Machine-learning estimates (not calculations).

Task: estimate the ML-r²SCAN+U result for WMgF6 (space group P-1).
Answer: phonon free energy Fph(200 K) 37.9 meV/atom

Task: estimate the ML-r²SCAN+rVV10 result for VTeS (space group P3m1).
Answer: phonon free energy Fph(200 K) 11.7 meV/atom

Task: estimate the ML-r2SCAN result for Ta5Li4P4 (space group I4/m).
Answer: phonon free energy Fph(200 K) 35.5 meV/atom

Task: estimate the ML-r2SCAN result for Co2Ga4O9 (space group Pbam).
Answer: phonon free energy Fph(200 K) 70.7 meV/atom

Task: estimate the ML-r2SCAN result for Sc6WO12 (space group R-3).
Answer: phonon free energy Fph(200 K) 62.3 meV/atom

Task: estimate the ML-r²SCAN+rVV10 result for La3In2GaTe3Se6 (space group Pnma).
Answer: phonon free energy Fph(200 K) -12.1 meV/atom

Q: What does ML-r2SCAN give for Sr8Ag7SbRuS14O48 (space group P-1)?
A: The phonon free energy Fph(200 K) is 61.6 meV/atom.

Task: estimate the ML-r2SCAN result for Na2Gd3VW4O20 (space group I-4).
Answer: phonon free energy Fph(200 K) 54.7 meV/atom

Task: estimate the ML-r2SCAN result for Bi4MoTeO12 (space group P21).
Answer: phonon free energy Fph(200 K) 43.0 meV/atom

Task: estimate the ML-r2SCAN result for MgZn3Te4 (space group Pm).
Answer: phonon free energy Fph(200 K) -8.4 meV/atom

Q: What does ML-r2SCAN give for Nd3RuO6Cl3 (space group P63/m)?
A: The phonon free energy Fph(200 K) is 37.6 meV/atom.

Task: estimate the ML-r²SCAN+rVV10 result for SrZn2CdHg2Se6 (space group P-1).
Answer: phonon free energy Fph(200 K) -16.8 meV/atom